Rough figures, taken from calculations and perturbed at random

Compound, Case, Theory, "Complex binding energy, Al_Si(0) + Li_i(+1) → Al_Si–Li_i(+1) [eV]"
α-quartz SiO2, interstitial Li paired with Al on the Si sublattice at nearest-neighbour distance, approximate HSE06, -0.01